Approximate values from a learned model for materials that may not exist (not calculations)

Bi2(SO4)3 in C2/c by ML-DFT-r2SCAN => elastic constant (C13) 29 GPa
Ca7MnMo7F46 in R-3 by ML-r2SCAN+U => highest phonon frequency 684 cm-1
tetragonal Ag$_2$HgSiSe$_4$ in I$\bar{4}$2m, No. 121 by ML-r2SCAN + SOC => conduction spin splitting 0.1 meV
tetragonal CuCo$_2$SnAs (copper cobalt tin arsenide) in I4mm, No. 107 by ML-DFT-r2SCAN => universal anisotropy index 0.34
Fm-3m TaC(100) on P-4m2 Ga2AsP(001) [zincblende (100)] by ML-r2SCAN+rVV10 => interface dipole -0.72 eV
tetragonal Zr$_4$Pt intermetallic in I4/m, No. 87 by ML-DFT-r2SCAN => Poisson ratio 0.342
monoclinic Zr$_2$Tl$_3$InI$_9$Cl$_3$ in P2, No. 3 by ML-DFT-r2SCAN => electron mass (along c) 1.92 m_e
monoclinic Ca$_2$Mn$_2$GeO$_7$ in P2$_1$, No. 4 by ML-DFT-r2SCAN => largest longitudinal g 27 mV m/N
Hf6SiAs3P2 in I4/mmm by ML-DFT-r2SCAN => interband ε2 (1 eV) 19.3
monoclinic Th$_2$Ti$_2$B$_2$S$_2$O$_{17}$ in Cc, No. 9, neutral point defect V$_{Ti}$, Ti-rich by ML-DFT-r2SCAN => unrelaxed formation energy 17.7 eV
orthorhombic Ca$_6$Au(CN$_2$)$_2$N$_3$ in P2$_1$2$_1$2, No. 18 by ML-DFT-r2SCAN => hole density of states mass 5.7 m_e
CsAgGa2Te4 in I-4, at 300 K by ML-r2SCAN+rVV10 => lattice thermal conductivity (c) 0.59 W/(m K)